Surrogate-model predictions

With ML-predicted HSE06, we obtain for As on N's site next to Ga on N's site in β-Si3N4 (P63/m) a binding energy (positive if they attract) (Fermi level at the conduction band's bottom) of 0.42 eV.